crystal	space group	case	method	remark	result
NpTa₃B₄O₁₆	C222	-	ML-HSE06	-	estimated band-gap energy 2.9 eV
R-3 TiNb3O6(10-11) on Im-3m W(110)	-	-	ML-r²SCAN+rVV10	this method failed a lab check	interface separation energy 2.3 J/m²
CsSnISe₂(021) surface	P1̄	-	ML-r²SCAN+rVV10	-	surface energy 0.2 J/m²
Th₉In₃C₂(101̄0) surface	P3̄m1	-	ML-r²SCAN	-	E_vac − E_F 3.4 eV
PbHfO₃–NaSbO₃ heterointerface grown on SrTiO₃(001)	-	-	an ML model of a dielectric-dependent hybrid + SOC	this method failed a lab check	valence band offset of PbHfO₃ with respect to NaSbO₃ 1.7 eV
La₀.₄₆Ti₀.₂₈Si₀.₂₆O₁.₇₇ glass	-	-	ML-r²SCAN	a learned potential made the glass	formation energy -3.4 eV per atom
CaO(100) (Fm3̄m) grown on TlAgTe(001) (Pnma)	-	-	ML-r²SCAN+rVV10	this method failed a lab check	interface separation energy 0.6 J/m²
amorphous Si73Ni27 oxide	-	-	ML-r²SCAN+rVV10	a learned potential made the glass	density ρ 2.7 g/cm³
barium hafnium oxynitride glass (Ba₀.₇₈Hf₀.₂₂O₁.₀₆₂N₀.₁₀₅)	-	-	ML-r²SCAN+rVV10	a learned potential made the glass	formation energy -3.0 eV per atom
TaNi2 on β-Ga2O3(100)	-	-	ML-r²SCAN	-	interface energy E_int 0.7 J/m²
BaMg3O4	Pmmn	-	ML-G0W0 with spin-orbit coupling	-	estimated band-gap energy 5.7 eV
Ca₂Au₄MnGa₃	P4̄m2	-	ML-r²SCAN	-	formation enthalpy -0.6 eV per atom
TaZn3	I4/mmm	-	ML-r²SCAN	-	ρ(300 K) 13 uOhm cm
Gd₄Sb₂O₃Se₆(110) surface	Iba2	from the bulk band edges	ML-r²SCAN	-	IP 5.0 eV
Y₆Pd₂Al	Immm	-	ML-r²SCAN	-	modulus of rigidity 26 GPa
largely disordered NbIr/a-Al₂O₃ stack, with 2 interfacial O atoms per nm²	-	-	ML-r²SCAN	a learned potential made the glass; this method failed a lab check	Φ_m,eff 4.4 eV